Output of a DFT surrogate (not first-principles results):

[ML-DFT (r2SCAN)] Cu3Ni4ScY2 (P-3m1): interband ε2 (0.5 eV) = 78
[ML-DFT (r2SCAN)] Ca4LaGa4Ge8 (Amm2): resistivity times mean free path = 25.8 ×10⁻¹⁶ Ω m²
[ML-DFT (r2SCAN)] Cu2Ge3Mn3Pd (P3m1): magnetisation = 0.469 T
[ML-DFT (r2SCAN)] NiPdPt6 (P4/mmm): interband ε2 (0.5 eV) = 132
[ML-r2SCAN+U+rVV10] Cl7CsNb2 (P2/c): predicted least direct gap slope with log volume = 0.32 eV
[ML-DFT (r2SCAN)] Ir3MgSi7 (R-3c): vibrational free energy (200 K) = 33.1 meV/atom
[ML-r2SCAN + SOC] Ac2(CH2)F2 (C2/m): conduction spin splitting = 0.0 meV
[ML-r2SCAN+rVV10] Lu2O6W (P-31m): cohesive energy = 7.13 eV/atom
[ML-DFT (r2SCAN)] Cu2HgS4Si (I-4): predicted least direct gap = 0.84 eV
[ML-DFT (r2SCAN)] Al6Sc5Y (Cmmm): reflectance (650 nm) = 60.8 %
[ML-DFT (r2SCAN)] Mg3Mn16Cu5W2 (I4/mmm): hydrostatic bulk modulus = 87 GPa
[ML-r2SCAN and HSE06] Ge7O16Ti (Cmmm): strongest infrared line's intensity = 6336 km/mol